Ca2CuAg4Ga3 [P-4m2, tetragonal] by ML-r²SCAN -> maximum ρλ over the transport axes 17.6 ×10⁻¹⁶ Ω m²